Estimated by a model fitted to DFT

surrogate HSE gives the Sn_{In}–Zr_{In} complex in zinc-blende InP (space group F-43m) a binding energy (positive if they attract) (between neutral defects) of -0.28 eV. ML-estimated HSE predicts that the Nb_{C}–Si_{C} complex in cubic diamond (C) has a binding energy (positive if they attract) (Nb_C(0) + Si_C(0) → Nb_C–Si_C(0)) of -1.21 eV. ML-estimated HSE gives S on O's site next to interstitial Na in β-Ga2O3 (space group C2/m) (remark: shallow levels aren't counted) a transition level above valence band (+5/+3) of 0.88 eV. ML-estimated r²SCAN gives Cr_{i} migration in orthorhombic YF3 (1+ charge state) a migration barrier of 1.29 eV. ML-estimated HSE predicts that the V_{N}–Ni_{i} complex in h-BN has a binding energy (positive if they attract) (v_N(+1) + Ni_i(0) → v_N–Ni_i(+1)) of 2.26 eV. ML-predicted HSE predicts that Y_{i} migration in wurtzite AlN (1+ charge state) has a migration barrier of 1.54 eV. ML-predicted r²SCAN predicts that Te migration by the vacancy mechanism in HfO2 (space group Pca21) (polar orthorhombic, on O's site, paired with a vacancy of O, charge +2) has a migration barrier of 2.4 eV. surrogate HSE gives the C_{Sc}–N_{i} complex in cubic Sc2O3 a binding energy (positive if they attract) (C_Sc(+1) + N_i(+1) → C_Sc–N_i(+2)) of 1.83 eV. surrogate HSE predicts that the Mg_{Al}–V_{As} complex in zinc-blende AlAs (remark: shallow levels aren't counted) has a transition level above valence band (-1/-2) of 1.79 eV. ML-HSE predicts that the Ag_{In}–H_{i} complex in cubic In2O3 (remark: shallow levels aren't counted) has a transition level above valence band (0/-1) of 1.05 eV. ML-r²SCAN predicts that the As–vacancy pair moving on the Ti sublattice in C54 TiSi2 has a migration barrier of 3.8 eV. estimated HSE gives the Si_{Ge}–Fe_{i} complex in alpha-Ge (remark: shallow levels aren't counted) a transition level above valence band (+1/0) of 0.46 eV.